Predictions of a model fitted to DFT for known or invented materials:

formula  symmetry  functional  result
As3BaCaCu2Nb2  P4/nmm  ML-r2SCAN  reflectance at a wavelength of 633 nm 40.0 %
Be7Cd7HgSrTe16  P2_1/m  ML-r²SCAN+rVV10  energy separation between the two highest valence bands 0.013 eV
CsNa4RbSb2  Pmm2  ML-r²SCAN+rVV10 shifted to the HSE06 gap  static index of refraction (electronic only) 2.66
CoMg23Sc6  Fm-3m  ML-r2SCAN  DOS at the Fermi level 0.644 per eV per atom
I10PtSc6  P-1  ML-r²SCAN + SOC  k-linear spin-splitting coefficient of the valence band 0.0000 eV Å
Cl6Cs2LiRh  P-3m1  ML-r²SCAN+rVV10 shifted to the HSE06 gap  energy at which direct absorption first reaches 10 per micrometre 4.46 eV
Mo5Ge3(110) (I4/mcm)/molybdenum diboride (01-12) (R-3m), coincidence cell 2  -  ML-r²SCAN+rVV10  minimum distance across the interface d_min 2.15 Å
CsKPbCl6  P312  ML-r²SCAN shifted to the HSE06 gap  V-number 14.5
Y8PdCu2  C2/m  ML-r2SCAN  energy of the lowest-lying plasmon 12.1 eV
CaCuP2Sn  C2/m  ML-r²SCAN+rVV10  imaginary part of the interband dielectric function at 5 eV 9.6
Ge3LiNa3O9V  P2_13  ML-r²SCAN+U shifted to the HSE06 gap  static index of refraction (electronic only) 1.64
Li4MgO16RaW4  P1  ML-r²SCAN+U and HSE06  refractive index 1.84
B2Li2Pd3  Pbam  ML-r2SCAN  largest intraband plasma frequency 3.81 eV
As2BaGeO8  C2/m  ML-r2SCAN  e⁻ polaron binding energy 140 meV
O14P4PdSnTi2  P2_1/c  ML-r2SCAN  r2SCAN gap without SOC 1.05 eV
Ag4GaLa2Mg4Sb2  P3m1  ML-r2SCAN  average elastic wave velocity vm 2.30 km s⁻¹
Ca3K4O5  C2/c  ML-r2SCAN  birefringence δ 0.020
Ga4Se3Te  Cm  ML-r2SCAN  electron mass parallel to the c-axis 0.256 m₀
RbHg2VCl8  P-1  ML-r²SCAN+rVV10 shifted to the HSE06 gap  energy at which direct absorption first reaches 10 per micrometre 4.74 eV
YV6Sn6  P6/mmm  ML-r2SCAN  Debye temp. 420 K
BeCsF6Gd  P2_1/m  ML-r2SCAN  density 5.05 g/cc
Co4LaSn12  R-3m  ML-r2SCAN  DOS at the Fermi level 0.337 per eV per atom
H28Mo4N2O10PtSi16  P-1  ML-r²SCAN+rVV10  estimated band gap including spin-orbit coupling 1.61 eV
CuMgSi2Sr  Pc  ML-r2SCAN  minimum plasma energy ħω_p 2.89 eV